Machine-learning estimates, not calculations

When a film of cubic LaNi<sub>2</sub>(110) on antifluorite K<sub>2</sub>S(110) is calculated with surrogate r2SCAN+rVV10 (remark: this method failed a lab check: work of separation), the W<sub>sep</sub> is 0.96 J m⁻². When a film of α-Pt<sub>2</sub>Si(112) on hexagonal Cd(0001) is calculated with surrogate r2SCAN+rVV10, the W<sub>sep</sub> is 2.02 J m⁻². We ran surrogate r2SCAN+rVV10 on F-43m SiC(110) on I-42d CuGaTe2(110) and found that its W<sub>sep</sub> is 1.49 J m⁻². When Al(001) on Si-ended CoSi(111) (FeSi structure) is calculated with surrogate r2SCAN+rVV10 (remark: this method has passed no lab check, and failed one on pairs that react), the W<sub>sep</sub> is 3.08 J m⁻². We ran surrogate r2SCAN+rVV10 on Fm-3m TaN(100) on P4/mmm MnAl(001) and found that its W<sub>sep</sub> is 3.17 J m⁻². When a film of tetragonal ZrAl<sub>3</sub>(001) on TiSi<sub>2</sub>(001) [Fddd] is calculated with surrogate r2SCAN+rVV10, the W<sub>sep</sub> is 2.92 J m⁻². When a film of tetragonal Hf<sub>2</sub>Si(001) on cubic PtSn<sub>2</sub>(110) is calculated with surrogate r2SCAN+rVV10, the W<sub>sep</sub> is 3.03 J m⁻². When Fe(110) on LaAlO3(10−14) (rhombohedral perovskite structure) is calculated with surrogate r2SCAN+rVV10 (remark: this method failed a lab check: a work of adhesion's change between two substrates), the W<sub>sep</sub> is 1.5 J m⁻². We ran surrogate r2SCAN+rVV10 on a film of Heusler Co<sub>2</sub>MnGe(111) on cubic FeCo(110) and found that its W<sub>sep</sub> is 4.61 J m⁻². We ran surrogate r2SCAN+rVV10 on P63/mmc Nb2AlC(0001) on P63/mmc Hf(10-10) and found that its W<sub>sep</sub> is 4.51 J m⁻². When a film of cubic HoTe(100) on CsCl-type PrHg(100) is calculated with surrogate r2SCAN+rVV10, the W<sub>sep</sub> is 1.41 J m⁻². We ran surrogate r2SCAN+rVV10 on a film of orthorhombic BaPd(010) on tetragonal LaOF(100) (remark: this method failed a lab check: work of separation) and found that its W<sub>sep</sub> is 0.57 J m⁻².